Estimates, from a fitted model

Columns: ML-estimated elastic constant C12 [gigapascals]; ML-estimated ΔH_f [eV/atom]
BaAg2BPSe6, 30, -0.62
Zn0.74Fe0.18Mg0.08Al1.97Ga0.02O4, 170, -3.1
Co0.17Ni0.83, 150, -0.03
CaOs2Sn2, 90, -0.17
PbMg0.51P0.49O3, 48, -2.1
Mo0.99Fe0.01, 160, -0.02
Ba0.2Yb0.8Al3, 27, -0.35
CFe2GdNi2, 100, -0.30
LiNi2B2C, 130, -0.26
AlSe, 28, -1.0
cubic AlCu3 (Pm-3m, No. 221), 120, -0.18
Cl4CsPr, 14, -2.6
GeTa3, 130, -0.24
P-3m1 GeRh5, 200, -0.19
Mn3Ga2(TiO4)3, 130, -2.7
Ho2Ir2O9SSr3, 100, -2.6